Compound & Symmetry & Theory & Result \\
\hline
silver scandium tungsten nitride (AgSc$_{16}$W$_{15}$N$_{48}$) & P1, No. 1 & ML-r²SCAN, quasi-harmonic to first order & average linear CTE at room temperature (r2SCAN) 5.3 ×10⁻⁶ K⁻¹ \\
KNb$_{3}$O$_{8}$ (potassium triniobate) & P2$_{1}$/c, No. 14 & ML-r²SCAN, quasi-harmonic to first order & average linear CTE at room temperature (r2SCAN) 9.1 ×10⁻⁶ K⁻¹ \\
BeInAsS & R3m & ML-r²SCAN+rVV10, quasi-harmonic to first order & average linear CTE at room temperature (r2SCAN) 6.8 ×10⁻⁶ K⁻¹ \\
Sr2CaSe2S & C2/c & ML-r²SCAN, quasi-harmonic to first order & average linear CTE at room temperature (r2SCAN) 14.0 ×10⁻⁶ K⁻¹ \\
lithium cadmium bromide (Li$_{6}$CdBr$_{8}$) & Fm-3m, No. 225 & ML-r²SCAN, quasi-harmonic to first order & average linear CTE at room temperature (r2SCAN) 37.5 ×10⁻⁶ K⁻¹ \\
titanium manganese cobalt boride (TiMn$_{3}$Co$_{3}$B$_{10}$) & P4/mbm, No. 127 & ML-r²SCAN, quasi-harmonic to first order & average linear CTE at room temperature (r2SCAN) 7.6 ×10⁻⁶ K⁻¹ \\
gadolinium niobium antimonide (GdNb$_{7}$Sb$_{3}$) & Pmmm, No. 47 & ML-r2SCAN & orientation-averaged linear expansion coefficient α(300 K) 8.0 ×10⁻⁶ K⁻¹ \\
Zr-Fe-Al compound ZrFeAl$_{2}$ & P-6m2, No. 187 & ML-r²SCAN, quasi-harmonic to first order & average linear CTE at room temperature (r2SCAN) 9.7 ×10⁻⁶ K⁻¹ \\
Sr3MoO6 & R3 & ML-r²SCAN, quasi-harmonic to first order & average linear CTE at room temperature (r2SCAN) 8.9 ×10⁻⁶ K⁻¹ \\
Sr2LaSiGePb & P-6m2 & ML-r2SCAN & orientation-averaged linear expansion coefficient α(300 K) 14.3 ×10⁻⁶ K⁻¹ \\
NbNiSi & Pnma & ML-r2SCAN & orientation-averaged linear expansion coefficient α(300 K) 7.4 ×10⁻⁶ K⁻¹ \\
copper gallium silicide (CuGaSi$_{2}$) & C2/m, No. 12 & ML-r2SCAN & orientation-averaged linear expansion coefficient α(300 K) 11.4 ×10⁻⁶ K⁻¹ \\
CdIn2SnN4 & I-42m & ML-r²SCAN+rVV10 & orientation-averaged linear expansion coefficient α(300 K) 3.6 ×10⁻⁶ K⁻¹ \\
zinc cadmium sulfide (Zn$_{4}$CdS$_{5}$) & I4/m, No. 87 & ML-r²SCAN, quasi-harmonic to first order & average linear CTE at room temperature (r2SCAN) 17.2 ×10⁻⁶ K⁻¹ \\
FeF$_{3}$ (ferric fluoride) & R-3c, No. 167 & ML-r²SCAN, quasi-harmonic to first order & average linear CTE at room temperature (r2SCAN) 24.9 ×10⁻⁶ K⁻¹ \\
Mn$_{5}$Te$_{4}$S$_{4}$ & R3m, No. 160 & ML-r2SCAN & orientation-averaged linear expansion coefficient α(300 K) 15.5 ×10⁻⁶ K⁻¹ \\
CaAlC2 & P-31m & ML-r²SCAN, quasi-harmonic to first order & average linear CTE at room temperature (r2SCAN) 8.7 ×10⁻⁶ K⁻¹ \\
Mg-W compound Mg$_{7}$W$_{2}$ & Cmcm, No. 63 & ML-r²SCAN, quasi-harmonic to first order & average linear CTE at room temperature (r2SCAN) 15.2 ×10⁻⁶ K⁻¹ \\
indium aluminum antimonide (InAl$_{2}$Sb$_{3}$) & P-4m2, No. 115 & ML-r²SCAN+rVV10, quasi-harmonic to first order & average linear CTE at room temperature (r2SCAN) 5.0 ×10⁻⁶ K⁻¹ \\
Sr-Sn-Bi compound Sr$_{2}$SnBi$_{2}$ & P4/mbm, No. 127 & ML-r²SCAN+rVV10 & orientation-averaged linear expansion coefficient α(300 K) 19.3 ×10⁻⁶ K⁻¹ \\
Zr-Mn-Ga compound Zr$_{3}$MnGa$_{3}$ & C2/m, No. 12 & ML-r²SCAN, quasi-harmonic to first order & average linear CTE at room temperature (r2SCAN) 9.3 ×10⁻⁶ K⁻¹ \\
titanium phosphide (Ti$_{2}$P) & P4$_{2}$/mnm, No. 136 & ML-r2SCAN & orientation-averaged linear expansion coefficient α(300 K) 7.6 ×10⁻⁶ K⁻¹ \\
LiU2InPt2Au3 & P42/mnm & ML-r2SCAN & orientation-averaged linear expansion coefficient α(300 K) 14.0 ×10⁻⁶ K⁻¹ \\
sodium chromium germanide (Na$_{3}$CrGe$_{7}$) & P2/m, No. 10 & ML-r²SCAN, quasi-harmonic to first order & average linear CTE at room temperature (r2SCAN) 20.5 ×10⁻⁶ K⁻¹ \\
Pd3Pt3Sn2 & P-6m2 & ML-r²SCAN, quasi-harmonic to first order & average linear CTE at room temperature (r2SCAN) 12.7 ×10⁻⁶ K⁻¹ \\
Hf-Sc-Ti-Al compound HfSc$_{3}$TiAl$_{7}$ & P-6m2, No. 187 & ML-r²SCAN, quasi-harmonic to first order & average linear CTE at room temperature (r2SCAN) 10.5 ×10⁻⁶ K⁻¹ \\
Tb$_{4}$Ga$_{2}$B$_{2}$Se$_{3}$N$_{6}$ & P2$_{1}$/m, No. 11 & ML-r2SCAN & orientation-averaged linear expansion coefficient α(300 K) 7.3 ×10⁻⁶ K⁻¹ \\
thallium bismuth arsenide (Tl$_{2}$BiAs) & P6$_{3}$/mmc, No. 194 & ML-r²SCAN, quasi-harmonic to first order & average linear CTE at room temperature (r2SCAN) 21.9 ×10⁻⁶ K⁻¹ \\
ReRuGaSi2 & I4mm & ML-r²SCAN, quasi-harmonic to first order & average linear CTE at room temperature (r2SCAN) 7.2 ×10⁻⁶ K⁻¹ \\
Nd2GeO5 & P21/c & ML-r2SCAN & orientation-averaged linear expansion coefficient α(300 K) 7.0 ×10⁻⁶ K⁻¹ \\
Ce6Ti2Zn2S15 & C2/m & ML-r2SCAN & orientation-averaged linear expansion coefficient α(300 K) 12.7 ×10⁻⁶ K⁻¹ \\
CuCo & Pm-3m & ML-r²SCAN, quasi-harmonic to first order & average linear CTE at room temperature (r2SCAN) 12.7 ×10⁻⁶ K⁻¹ \\